Crystal & Space group & Case & Functional & Formation energy [eV] \\
\hline
Tl3Hf10Ca7C2N10 & Pmn2_1 & neutral N vacancy defect, N-rich & ML-r2SCAN & 4.21 \\